Learned estimates of DFT results for materials that may not exist (not first-principles results).

ZrTa4Mo8OsAu (P-3m1) by ML-r2SCAN → ωp 3.97 eV
Ce3CoGe8Pd4 (P4mm) by ML-HSE06 → predicted band-gap energy 0.00 eV
Ti4Co3Sb3 (P3m1), (0001) surface by ML-r2SCAN → surface energy 1.33 J/m^2
triclinic PdPt2Ag12Au21 intermetallic (P-1, triclinic) by ML-r2SCAN → bulk elastic modulus 140 GPa